Surrogate-model predictions

{"compound": "2H-WSe2", "space_group": "P63/mmc", "system": "substitutional Zr on the W site directly beside the Ni_i defect", "method": "surrogate HSE06", "remark": "shallow levels aren't counted", "ε(0/-1) above the valence band maximum [eV]": 0.32}
{"compound": "tetragonal SrTiO3", "system": "Cu interstitial in the first coordination shell of substitutional In on the Sr site", "method": "ML-estimated HSE06", "remark": "shallow levels aren't counted", "transition level above valence band (+2/+1) [eV]": 3.32}
{"compound": "diamond (carbon)", "system": "complex formed by interstitial vanadium and a substitutional Mg atom", "method": "surrogate hybrid DFT (HSE06)", "remark": "shallow levels aren't counted", "charge-state transition level (2+/+) referenced to the VBM [eV]": 0.96}
{"compound": "wurtzite AlN", "system": "complex of one S atom in place of a host N atom and substitutional Re on the Al site at nearest-neighbour separation", "method": "estimated HSE06", "remark": "shallow levels aren't counted", "transition level above valence band (+1/0) [eV]": 3.77}
{"compound": "quartz (SiO2)", "space_group": "P3221", "system": "N on O's site next to interstitial Cu", "method": "estimated HSE06", "remark": "shallow levels aren't counted", "transition level above valence band (+2/+1) [eV]": 0.73}
{"compound": "α-Al2O3", "system": "Fe substituting for Al as a nearest neighbour of the Zr-on-Al substitution", "method": "ML-predicted HSE06", "remark": "shallow levels aren't counted", "(0/-1) level measured from the valence band maximum [eV]": 6.32}
{"compound": "Hf0.5Zr0.5O2 in hafnia's polar orthorhombic form, with Hf and Zr in alternate (001) planes", "system": "P_Hf-Sc_Hf pair", "method": "ML-HSE06", "remark": "shallow levels aren't counted", "-2/-4 charge-state transition energy above the VBM [eV]": 5.09}
{"compound": "zinc-blende SiGe", "system": "Mg_Si-V_Si pair, an ordered alloy", "method": "ML-estimated HSE06", "remark": "shallow levels aren't counted", "+1/0 level relative to the VBM [eV]": 0.07}
{"compound": "c-BN", "system": "As_N-Cl_i pair", "method": "ML-HSE06", "remark": "shallow levels aren't counted", "ε(0/-1) referenced to the valence band edge [eV]": 4.16}
{"compound": "monoclinic ZrO2", "system": "single Cr interstitial with O at an interstitial site as its nearest neighbour", "method": "ML-estimated HSE06", "remark": "shallow levels aren't counted", "0/-1 level relative to the VBM [eV]": 3.34}
{"compound": "HfO2", "space_group": "Pca21", "system": "Y on Hf's site next to interstitial Li", "method": "estimated HSE06", "remark": "shallow levels aren't counted", "+1/0 charge-state transition energy above the VBM [eV]": 0.46}
{"compound": "3C-SiC", "space_group": "F-43m", "system": "P on Si's site next to vanadium (V, which isn't a vacancy) on C's site", "method": "surrogate HSE06", "remark": "shallow levels aren't counted", "(+/0) defect level above the top of the valence band [eV]": 2.04}
{"compound": "CuAu-I ordered InGaAs2", "space_group": "P-4m2", "system": "substitutional lithium on the indium sublattice beside lithium in place of one gallium atom, an ordered alloy", "method": "surrogate HSE06", "remark": "shallow levels aren't counted", "-1/-2 level relative to the VBM [eV]": 0.36}
{"compound": "zinc-blende AlAs", "space_group": "F-43m", "system": "substitutional Cl on the As site in the first coordination shell of a single H interstitial", "method": "ML-HSE06", "remark": "shallow levels aren't counted", "0/-1 level relative to the VBM [eV]": 1.86}
{"compound": "rock-salt MgO", "system": "Ga on the Mg sublattice immediately neighbouring one C atom in place of a host Mg atom", "method": "ML-predicted HSE06", "remark": "shallow levels aren't counted", "location of ε(+3/+1) above the valence band edge [eV]": 3.73}
{"compound": "2H-WS2", "space_group": "P63/mmc", "system": "complex of carbon in place of one sulfur atom and a Lu_W substitution", "method": "ML-estimated HSE06", "remark": "shallow levels aren't counted", "transition level above valence band (0/-1) [eV]": 0.29}
{"compound": "rhombohedral LaAlO3", "space_group": "R-3c", "system": "C on O's site next to F on O's site", "method": "ML-predicted HSE06", "remark": "shallow levels aren't counted", "(+3/+1) level measured from the valence band maximum [eV]": 2.49}
{"compound": "β-Ga2O3", "system": "1NN complex of the Ni_i defect with interstitial O", "method": "estimated HSE06", "remark": "shallow levels aren't counted", "thermodynamic +2/0 level above the valence band [eV]": 2.21}
{"compound": "hexagonal La2O3", "system": "nearest-neighbor pair of Sb in place of one La atom and Mg at a La site", "method": "ML-predicted HSE06", "remark": "shallow levels aren't counted", "-1/-3 thermodynamic level (from VBM) [eV]": 4.28}
{"compound": "argutite (GeO2)", "system": "Mg-on-Ge substitution as a nearest neighbour of the Fe interstitial", "method": "ML-predicted HSE06", "remark": "shallow levels aren't counted", "+1/0 level relative to the VBM [eV]": 1.61}
{"compound": "zircon, ZrSiO4", "system": "C-on-Zr substitution next to an extra H atom between lattice sites", "method": "estimated HSE06", "remark": "shallow levels aren't counted", "transition level above valence band (-3/-5) [eV]": 6.34}
{"compound": "β-Si3N4", "system": "Al on Si's site next to O on N's site", "method": "ML-HSE06", "remark": "shallow levels aren't counted", "ε(0/-2) referenced to the valence band edge [eV]": 4.79}
{"compound": "bulk 2H-MoS2", "system": "complex of Re substituting for Mo and a W atom occupying a Mo site", "method": "ML-HSE06", "remark": "shallow levels aren't counted", "position of the +1/0 level above the VBM [eV]": 0.98}
{"compound": "alpha-SnO", "space_group": "P4/nmm", "system": "F_O-Co_i pair", "method": "ML-HSE06", "remark": "shallow levels aren't counted", "(+3/+2) level measured from the valence band maximum [eV]": 0.05}